Output of a DFT surrogate for possibly hypothetical materials (not calculations).

Calculations on the ZrSi2/AlGaN2(000-1) interface with ML-r2SCAN with HSE06 band edges (remark: this method failed a lab check) yield an n-type Schottky barrier height of 1.8 eV.
With ML-r²SCAN, we obtain for the amorphous SiO2/HfO2 interface modified by an oxide layer of 50 at.% Ca and 50 at.% Sm on a cation basis (remark: a learned potential made the glass; this method failed a lab check; the HfO2 is largely crystalline) a Vth change of -0.72 V.
With an ML model of a dielectric-dependent hybrid + spin-orbit coupling, we obtain for the junction between NaTaO3 and NaNbO3 grown on K0.5Na0.5TaO3(001) (remark: this method failed a lab check) a CBO (NaNbO3 − NaTaO3) of -0.7 eV.
Calculations on Tl6Zn3GeTe3S in P-1 with ML-r2SCAN+rVV10 yield a κ_L (avg., isotopically pure, 300 K, r2SCAN-BTE) of 0.4 W/(m K).
Calculations on barium substituting for cesium (Ba_Cs) in CsOH·3H2O in P2_1/c with ML-HSE06 (remark: further charges may be stable) yield a (0/+1) donor level above the valence band of 6.4 eV.
Calculations on a neutral vacant rhodium site (Va_Rh) in H5Li4Rh in I4/m (Rh-rich) with ML-r²SCAN yield an E_f of 1.8 eV.
With ML-r²SCAN, we obtain for Ga6N5 in C2/m a bulk modulus B of 151 GPa.
Calculations on the junction between AlP and AlAsP (18.75% P) grown on GaP(001) with ML-HSE06 + spin-orbit coupling (remark: this method failed a lab check) yield a VBO (AlP − AlAs0.8125P0.1875) of -0.6 eV.
With ML-BEEF-vdW, on RPBE's structures, we obtain for a (001)-oriented BiGeMn3 surface in Pnma an adsorption energy ΔE_H calculated with the BEEF-vdW functional of -0.3 eV.
Calculations on Hg2Se2Te in P4_2/mmc with ML-r2SCAN+rVV10 yield a formation enthalpy of -0.1 eV/atom.
Calculations on KTaO3/KTa0.25Nb0.75O3 on NdScO3(001) with an ML model of a dielectric-dependent hybrid + spin-orbit coupling (remark: this method failed a lab check) yield a CBO (KTa0.25Nb0.75O3 − KTaO3) of -0.6 eV.
With an ML model of a dielectric-dependent hybrid + spin-orbit coupling, we obtain for the junction between β-Al0.75In0.5Ga0.75O3 and β-Al0.25In0.25Ga1.5O3 grown on β-Al2O3(010) (remark: this method failed a lab check) a VBO (β-Al0.75In0.5Ga0.75O3 − β-Al0.25In0.25Ga1.5O3) of 0.1 eV.
Calculations on amorphous Si0.57Ti0.43O1.479N0.347 with ML-r²SCAN (remark: a learned potential made the glass) yield a predicted bandgap with tail states of 2.2 eV.
Calculations on Fe(110) on top of Zr-terminated SrZrO3(101) (orthorhombic perovskite structure) with ML-r2SCAN+rVV10 (remark: this method failed a lab check) yield an ideal work of separation of 1.7 J m-2.
Calculations on MnVP2O7 in C2 (at 300 K) with ML-r2SCAN+U yield a κ_lat without phonon-isotope scattering of 2.5 W/(m K).
With ML-r2SCAN+rVV10, we obtain for C6H4O2S4 in P2_1/c a m_h* of 4 mₑ.
With ML-r²SCAN, we obtain for dilute-limit Sr incorporation in Fe in P6_3/mmc a ΔH_sol (elemental solute reference) of 4.6 eV.
With an ML model of the study of a defect (r2SCAN, against HSE06's band edges), we obtain for carbon substituting for arsenic (C_As) in ordered Mg2.5Zn0.5SbAs in P3m1 (remark: further charges may be stable) a defect formation energy for a midgap Fermi level, minimized over the allowed atomic chemical potentials of 2.0 eV.
With an ML model of a dielectric-dependent hybrid + spin-orbit coupling, we obtain for the junction between AgSbO3 and AgTaO3 grown on LaGaO3(001) (remark: this method failed a lab check) a VBO (AgSbO3 − AgTaO3) of 0.0 eV.
With ML-r2SCAN with HSE06 band edges, we obtain for the Zr/Ge(111) interface (remark: this method failed a lab check) an n-type Schottky barrier height of 0.5 eV.
Calculations on Al3Mg3O14SbSi2 in P321 with ML-r²SCAN yield an average linear thermal expansion coefficient at 300 K of 4 ppm/°C.
With ML-r²SCAN, we obtain for BaCs2F10Sn2 in P-31c a modulus of elasticity in shear of 9 GPa.
Calculations on Cu2LaSn2Zr in P-3m1 with ML-HSE06 yield a predicted E_gap of 0.0 eV.
Calculations on interstitial Nb in GaNbO4 in P3121 with ML-DD-RSH-CAM (remark: further charges may be stable) yield a (0/+1) donor level above the valence band of 6.7 eV.